Within ML-DFT-r2SCAN, SnAl4 in R-3m is found to have a formation energy from the elements of 0.13 eV/atom. An interstitial H atom (H(i)) in yttrium scandate in P63cm (at the chemical potential limit most favorable to the defect) was studied in ML-r2SCAN with HSE06 band edges (remark: further charges may be stable), where its energy of defect formation with the Fermi level at the gap centre equals 0.65 eV. Within ML-DFT-r2SCAN, a TaPd2/ZnSe(001) Schottky junction is found to have a γ_int of 1.00 J m⁻². NaInPaCl6 in P-31c was studied in ML-r2SCAN+rVV10, where its formation energy from the elements equals -1.96 eV/atom. Within ML-r2SCAN+rVV10, KTl7P2SeS9 in P-1 is found to have a valence-band hole effective mass of 1.51 m₀. Within ML-r2SCAN+rVV10, a-Si-Y-Ca-O-N (cation ratio Si:Y:Ca = 70:16:14, N/(N+O) = 0.67) (remark: a learned potential made the glass) is found to have a Young modulus of 150 GPa. Si at infinite dilution in fcc copper was studied in ML-DFT-r2SCAN, where its solution energy relative to the elemental solute equals -0.22 eV. Hf3NaRh4 in Pm-3m was studied in ML-DFT-PBEsol, where its room-temperature resistivity equals 13.3 micro-ohm cm. Within ML-r2SCAN+rVV10 with HSE06 band edges, Fm-3m Mg2Sn(111) on I4/mmm Ba2ZnN2(001), fit 2 is found to have an E_v(Mg2Sn) - E_v(Ba2ZnN2) of 1.05 eV. Within ML-DFT-r2SCAN, Sr2Pt4CuAl3 in P-4m2 is found to have an intraband plasma frequency of 4.43 eV. Within an ML model of the study of adsorption in HSE06+D4 (starting from r2SCAN+rVV10's structures), a (01-12)-oriented surface of Rb4Np3PuS8 in R-3m is found to have a S adsorption energy (HSE06+D4) of -0.73 eV. A (11-20)-oriented surface of Sr2La2BeGe4Pt in P63mc was studied in ML-RPBE, where its ΔE_NH2* (RPBE) equals -0.91 eV.